README: all listed values are machine-learned estimates of what the stated method would give and should not be cited as calculations or measurements. Some random noise has been added.

Estimated HSE | a titanium-on-indium substitution adjacent to a palladium-on-indium substitution in ZB indium phosphide | association energy (neutral pair from neutral constituents, energy released on pairing) | 0.9 eV
Using estimated HSE, we find that the pair binding energy (neutral pair from neutral constituents, > 0 is attractive) for a substitutional hafnium dopant paired with a substitutional tin dopant (Hf_Ge–Sn_Ge) in diamond-cubic germanium (Fd3̄m) is 0.58 eV.
Our estimated r²SCAN estimate of the bulk-to-interface transfer energy (dopant energy at the best interface site minus that in the semiconductor) for Te substituting for Si located at the SiGe(001)/Na (bcc) boundary (remark: an idealized interface) is -1.38 eV.
Estimated r²SCAN predicts the segregation energy (final minus initial energy as the dopant leaves the semiconductor interior for the best interface site) for PdSn₄ on Si(110) with one N atom in place of a host Si atom at the interface (remark: an idealized interface) to be about -2.18 eV.
In this work, the binding energy (positive if they attract) (between neutral defects) for a vacancy of O next to F on O's site in tetragonal SrTiO3 (I4/mcm) at the estimated HSE level is -0.12 eV.
The complex binding energy (neutral pair from neutral constituents, energy cost of separating the pair) that estimated HSE assigns to a Sb substitutional neighboring the Cr interstitial (Sb_{Si}–Cr_{i}) in diamond cubic Si is 0.4 eV.
[estimated HSE] The E_bind for neutral pair from neutral constituents (positive = bound) for V(Sc)–Agᵢ in cubic Sc₂O₃ is 7.1 eV.
We report the estimated r²SCAN segregation energy (best interface site versus semiconductor bulk, negative values favour pile-up) for interstitial Cr at the Si(001) face beneath a layer of a-AlO₁.₂₉N₀.₁₄ (remark: an idealized interface; a learned potential made the glass) as 0.1 eV.
This section concerns interstitial N at the interface of Ge(001) with an overlayer of a-Ga₂O₃ (remark: an idealized interface; a learned potential made the glass), whose segregation energy (minimum dopant energy over interface sites minus its energy within the semiconductor) in estimated r²SCAN is about -1.3 eV.
For the relaxed work of separation (impurity left on the energetically preferred surface) for Cu(001) deposited over 6.6 N atoms per square nanometre on CaF₂(111) (fluorite structure) (remark: not checked against measurements), the estimated r²SCAN value is about 0.17 J m-2.
Estimated HSE | a vacancy of Zn next to interstitial vanadium in InGaZnO4 (P2/m, an ordered alloy) | binding energy (positive if they attract) (between neutral defects) | 8.2 eV
The binding energy of the complex (neutral pair from neutral constituents, energy cost of separating the pair) obtained with estimated HSE for Sb on Ge's site next to interstitial H in diamond-cubic Ge (Fd-3m) is about 0.3 eV.
The entry for interstitial Co at the plane of contact between PtSn (relaxed from COD 1539840) and Si(110) (remark: an idealized interface) records the estimated r²SCAN segregation energy (negative when the best interface site is more stable than a site inside the semiconductor) as -2.3 eV.
The table lists the estimated HSE binding energy (positive if they attract) (between neutral defects) for a substitutional nitrogen impurity at the germanium site paired with fluorine at an interstitial site in zincblende Si0.5Ge0.5 (No. 216, ordered arrangement of the alloy atoms) as about 3.0 eV.
The interface segregation energy (lowest-energy interface site minus semiconductor bulk site) for interstitial Na at an interface site in the a-Y₀.₉Hf₀.₁O₁.₅₅/SiGe₃(001) stack (remark: an idealized interface; a learned potential made the glass), according to estimated r²SCAN, is about -3.2 eV.
Property: neutral-interstitial binding energy; system: the defect in Si-I made by adding Al at an interstitial site to the vacancy-centred Ge4V cluster; estimated HSE value: 5.96 eV.
When the Ru interstitial at the interface that SiGe(001) forms with C₄₉-TiSi₂ (remark: an idealized interface) is treated with estimated r²SCAN, the segregation energy per atom (most stable interface position minus a position inside the semiconductor) is about -2.7 eV.
